Estimates from a network trained on simulations for known or invented materials (not calculations)

Crystal; Symmetry; Theory; r2SCAN band gap before spin-orbit correction [eV]
triclinic C16H15ClTa2O2Se; P-1, No. 2; ML-r²SCAN; 2.52
monoclinic CuC4N2H4Cl2; C2/m, No. 12; ML-r²SCAN; 1.42
triclinic Na2AcH2IO6; P-1, No. 2; ML-r²SCAN; 3.25
C3H7NO2S; P21/c; ML-r²SCAN; 4.55
AcLa7Bi8Se16; P21/c; ML-r²SCAN; 0.28
monoclinic Si3GeBi4F28; P2_1, No. 4; ML-r²SCAN; 5.73
tetragonal Na2CdF4; I4/mmm, No. 139; ML-r²SCAN; 4.16
monoclinic GeAsS; C2/m, No. 12; ML-r²SCAN; 0.67
triclinic Hf7Ir(P2O7)8; P1, No. 1; ML-r²SCAN; 1.04
triclinic Cs2NaMgMnBr7; P-1, No. 2; ML-r²SCAN; 3.85
orthorhombic InAl4Se7; Pmn2_1, No. 31; ML-r²SCAN; 0.72
triclinic P12H22N10F8; P-1, No. 2; ML-r²SCAN; 5.43